Crystal; Space group; Method; Density of states at the Fermi energy [per eV per atom]
rhombohedral Ru4ZnSc3; R-3m; ML-r2SCAN; 0.9